Surrogate-model predictions

crystal, symmetry, case, method, result
2H-MoS2, P63/mmc, In on Mo's site next to a vacancy of Mo, ML-hybrid DFT (HSE06), binding energy for (In_{Mo}–V_{Mo})′′ from In_{Mo}′ + V_{Mo}′ (isolated defects minus complex) 0.71 eV
C, "Fd-3m, No. 227", O_{C}-In_{C}, ML-estimated hybrid DFT (HSE06), binding energy for (In_{C}–O_{C})′′ from In_{C}′ + O_{C}′ (isolated defects minus complex) 3.55 eV
sinoite (Si2N2O), -, O_{Si}-Mn_{Si}, ML-estimated hybrid DFT (HSE06), binding energy for (Mn_{Si}–O_{Si})•• from Mn_{Si}• + O_{Si}• (isolated defects minus complex) 0.28 eV
h-BN, "P6_3/mmc, No. 194", Mn_{i}-Y_{B}, ML-estimated hybrid DFT (HSE06), binding energy for neutral defects (isolated defects minus complex) 1.46 eV
rutile GeO2, P42/mnm, C on Ge's site next to Sc on Ge's site, estimated hybrid DFT (HSE06), binding energy for neutral defects (isolated defects minus complex) 1.06 eV
ZnGaInO4, "P2/m, No. 10", "Hf_{Ga}-Br_{O}, ordered alloy structure", ML-hybrid DFT (HSE06), binding energy for neutral defects (isolated defects minus complex) -0.41 eV
romarchite (SnO), -, C_{O}-C_{O}, surrogate hybrid DFT (HSE06), binding energy for EF = Ev + Eg/2 (isolated defects minus complex) 1.79 eV
ordered Hf0.5Zr0.5O2, "Pc, No. 7", "Sr_{Zr}-C_{O}, ordered alloy structure", estimated hybrid DFT (HSE06), binding energy for (C_{O}–Sr_{Zr})•••• from C_{O}•••••• + Sr_{Zr}′′ (isolated defects minus complex) 2.8 eV